Estimates, from a fitted model

ML-estimated ionization energy [electronvolts]:
ZrS1.4Se0.6 is 6.64
CO4Zn3 is 7.30
InNNiO is 5.09
Bi2GeS5 is 6.12
CH6NGeCl3 is 7.31
BaSTe is 4.48
CsF6MgZn is 8.07
HfMnSe3 is 5.82
Cd2Sb2Zn is 4.80
AlSe is 5.89
Cs3Au2I9 is 6.17
Nd4(SiO4)3 is 7.17
ZrS0.2Se1.8 is 6.25
Ge2Mg6S2Se5Te is 5.70